Approximate values: calculated results with some random noise added.

For the P-for-Si substitution at plane 5, site 1 (4-fold coordinated by Si) in a-Ti₀.₅₀Si₀.₅₀-on-Si contact sample 17, approximate r2SCAN (VASP, unrelaxed, k points: 2) gives the segregation energy from the bulk as about -0.24 eV.
Turning to the S-for-Si substitution at plane 2, site 1 (4-fold coordinated by Si) in a-Ti₀.₅₀Si₀.₅₀-on-Si contact sample 14, the approximate r2SCAN (Ansatz, on VASP's structure, k points: 4) segregation energy from the bulk amounts to about -1.94 eV.
We report the approximate r2SCAN (VASP, relaxed) segregation energy from the bulk for P for Si in plane 2 (site 2, with 4 Si as neighbours) at a contact of amorphous Ni0.50Si0.50 on Si, sample 2 as -0.45 eV.
In the approximate HSE06 (Ansatz, unrelaxed) description of the Al-for-Si substitution at plane 2, site 3 (4-fold coordinated by Si) in a-Ni₀.₅₀Si₀.₅₀-on-Si contact sample 4, the segregation energy from the bulk is -0.4 eV.
The entry for C_Ge at the a-Ti₀.₃₃(Si,Ge)0.67/Si₀.₅Ge₀.₅ interface (layer 1, site 3, neighbors: 1 Ti + 2 Ge + 1 Si, sample 2) records the approximate r2SCAN (VASP, relaxed) segregation energy from the bulk as 0.47 eV.
What does approximate HSE06+SOC give for the segregation energy from the bulk of Sb for Si in plane 1 (site 1, with 3 Ge and 1 Si as neighbours) at a contact of amorphous Ti0.50(Si,Ge)0.50 on Si0.5Ge0.5, sample 15? about -1.22 eV.
